Within ML-r2SCAN+U, CoO8Sr4Ti (Cmmm) is found to have a formation energy of -2.85 eV per atom. the β-Al1.25In0.5Ga0.25O3/β-Al0.5In0.25Ga1.25O3 heterojunction on β-Al0.5Ga1.5O3(−201) was studied in an ML model of a dielectric-dependent hybrid+SOC (remark: this method failed a lab check), where its hole barrier from the first layer into the second equals -0.03 eV.